Estimates, from a fitted model

# ML-estimated Debye temperature [K]; ML-estimated coefficient of linear thermal expansion [ppm/°C]; ML-estimated formation energy [eV per atom]
FeRu$_2$Te$_2$ = 230, 12.5, -0.23
Ga$_{20}$Mo$_4$S = 280, 12.8, -0.19
Pr26In9Os8 = 180, 11.4, -0.42
B$_3$Bi$_4$Ir$_3$ = 220, 8.1, 0.03
MgNi$_3$O = 390, 12.8, -0.82
SbRhIn5 = 200, 16.3, -0.26
Al$_2$CoSi [F-43m, No. 216] = 560, 11.9, -0.40
CaCu$_{1.66}$P$_2$Au$_{0.2}$ = 320, 15.6, -0.65
La$_5$(GeP)$_2$ = 240, 11.8, -1.22
Pr0.1Gd0.9Ga = 250, 13.5, -0.70
LaK$_3$Ir$_4$O$_{12}$ = 350, 11.8, -1.52
LaAu2Al20 = 400, 14.5, -0.21
CeGa$_3$ = 280, 15.5, -0.59
C2Mo = 890, 5.3, -0.06
SmV2Pd11Ge3 = 270, 14.2, -0.52
PtNi$_2$Ge$_2$ = 300, 12.6, -0.39
CuTe$_5$Au = 180, 13.6, -0.07
CeMg2Au = 210, 16.4, -0.49
CaCu1.76Ru0.1P2 [I4/mmm] = 350, 16.0, -0.68
NbPt13 = 240, 9.0, -0.12
LiBrO$_3$ = 320, 43.2, -0.74
Tb3Fe2C6 = 430, 8.5, -0.37
YGa$_{1.2}$Al$_{0.8}$ = 350, 13.4, -0.67
SmBiTe = 200, 14.5, -1.22